Estimated by a model fitted to DFT

[ML-estimated r²SCAN+rVV10] P4/mmm Sr2Nb5O9(001) on Pnma Ca2SiO4(100) (remark: this method failed a lab check: work of separation): work of separation per unit area = 1.08 J/m^2
[ML-estimated r²SCAN+rVV10] Rh(001) on Y-ended YB2(0001) (aluminium diboride structure) (remark: this method has passed no lab check, and failed one on pairs that react): interface separation energy = 4.73 J/m^2
[ML-estimated r²SCAN+rVV10] tetragonal SrGa₄(101) with an orthorhombic HfSi(001) overlayer: work of separation per unit area = 1.99 J/m^2
[ML-estimated r²SCAN+rVV10] hexagonal YCu₅(0001) with a cubic PdCu₃(100) overlayer: work of separation per unit area = 3.71 J/m^2
[ML-estimated r²SCAN+rVV10] TaN(11-20) [P-62m] with an inverse perovskite Ti₃InN(100) overlayer: work of separation per unit area = 4.7 J/m^2
[ML-estimated r²SCAN+rVV10] Ru(0001)/Co-terminated CoSi(111) (FeSi structure) (remark: this method has passed no lab check, and failed one on pairs that react): interface separation energy = 4.25 J/m^2
[ML-estimated r²SCAN+rVV10] hexagonal TaSi₂(10-11) with a hexagonal PtSb(10-11) overlayer: work of separation per unit area = 2.7 J/m^2
[ML-estimated r²SCAN+rVV10] Cu₃Au(111)/Sr-terminated SrHfO₃(010) (orthorhombic perovskite structure) (remark: this method failed a lab check: a work of adhesion's change between two substrates): interface separation energy = 0.99 J/m^2
[ML-estimated r²SCAN+rVV10] L12 PaIr₃(100) with a NaCl-type ErAs(100) overlayer: work of separation per unit area = 3.57 J/m^2
[ML-estimated r²SCAN+rVV10] anti-ThCr2Si2-type Gd₂BiO₂(001) with an α-Ti₃SiC₂(0001) overlayer: work of separation per unit area = 3.48 J/m^2
[ML-estimated r²SCAN+rVV10] cubic RbCl(100) with a cubic Yb(100) overlayer (remark: this method failed a lab check: work of separation): work of separation per unit area = 0.26 J/m^2
[ML-estimated r²SCAN+rVV10] Pbcn Rh2S3(001) on R32 Ga7Te10(01-12): work of separation per unit area = 0.85 J/m^2
[ML-estimated r²SCAN+rVV10] tetragonal PrOI(001) with a L12-ordered CuAu₃(110) overlayer (remark: this method failed a lab check: work of separation): work of separation per unit area = 0.44 J/m^2
[ML-estimated r²SCAN+rVV10] P4mm BaTiO3(110) on Fd-3m CoCr2O4(110): work of separation per unit area = 2.82 J/m^2
[ML-estimated r²SCAN+rVV10] trigonal CaIr₂P₂(0001) with a tetragonal MgH₂(110) overlayer: work of separation per unit area = 1.27 J/m^2
[ML-estimated r²SCAN+rVV10] tetragonal Ta₂B(001) with a cubic TiIr₃(100) overlayer: work of separation per unit area = 6.18 J/m^2
[ML-estimated r²SCAN+rVV10] Imm2 Cu2SnTe3(101) on P63/mmc Zr(0001): work of separation per unit area = 2.23 J/m^2
[ML-estimated r²SCAN+rVV10] orthorhombic RuSb₂(010) with a stannite-type Cu₂CdSnTe₄(001) overlayer: work of separation per unit area = 0.6 J/m^2
[ML-estimated r²SCAN+rVV10] hexagonal Nb₂GaC(0001) with a cubic ScB₁₂(100) overlayer: work of separation per unit area = 4.83 J/m^2
[ML-estimated r²SCAN+rVV10] trigonal Ti₂O(10-10) with a body-centered cubic V(100) overlayer: work of separation per unit area = 4.53 J/m^2
[ML-estimated r²SCAN+rVV10] tetragonal BAsO₄(100) with a tetragonal Ta₃B₂(110) overlayer (remark: this method failed a lab check: work of separation): work of separation per unit area = 4.03 J/m^2
[ML-estimated r²SCAN+rVV10] 2H delafossite AgAlO₂(10-10) with a rhombohedral SrCN₂(01-12) overlayer: work of separation per unit area = 0.78 J/m^2
[ML-estimated r²SCAN+rVV10] cubic RbF(100) with a Cu3Au-type VIr₃(110) overlayer (remark: this method failed a lab check: work of separation): work of separation per unit area = 0.68 J/m^2
[ML-estimated r²SCAN+rVV10] Chevrel-phase Mo₃Te₄(11-20) with a CsCl-type TbMg(100) overlayer: work of separation per unit area = 2.54 J/m^2